Properties predicted by machine learning for known or invented materials.

Task: estimate the ML-r2SCAN+rVV10 result for Cs2Pb2Se3 in P213.
Answer: conduction-band effective mass 0.9 mₑ